Estimates from a network trained on simulations for possibly hypothetical materials (not calculations)

Calculations on single-layer arsenene/IrO₂(110) with ML-r²SCAN+rVV10 yield an unrelaxed work of adhesion of 2.1 J/m². With ML-r2SCAN, we obtain for ScGa₉Co₄Cu₁₀Sn₂ in No. 55 a formation energy per atom of -0.2 eV per atom. With ML-r²SCAN and r²SCAN+rVV10, we obtain for Rb₄MnCl₆ in No. 167 an εs of 5.7. With ML-r2SCAN, we obtain for Ca₂RhSi₂ in No. 12 an incompressibility of 73 GPa. With ML-r2SCAN, we obtain for K₄BaTiPbO₇ in No. 4 an incompressibility of 44 GPa. With ML-r2SCAN, we obtain for a dilute As impurity in Cu in No. 194 an enthalpy of solution from the pure element of 0.3 eV. Calculations on amorphous indium zinc magnesium tungsten oxide (In₀.₅₆Zn₀.₃Mg₀.₀₉W₀.₀₅O₁.₃₈) with ML-r²SCAN+rVV10 (remark: a learned potential made the glass) yield a ΔEf of -1.8 eV per atom. With ML-r2SCAN, we obtain for the (100) Ti₄As₃ surface in No. 220 a work function Φ of 4.0 eV.